Machine-learning estimates, not calculations

polar orthorhombic HfO2, Al in place of one Hf atom paired with a Sr_Hf substitution
functional: ML-predicted HSE06
complex binding energy, Al_Hf(0) + Sr_Hf(0) → Al_Hf–Sr_Hf(0): 1.45 eV